ML estimates for real and hypothetical materials

[ML-GW (G0W0@r²SCAN)] Ba₃Mg₉Ge₈O₂₈ [Cmcm, #63]: predicted band gap with SOC = 6.5 eV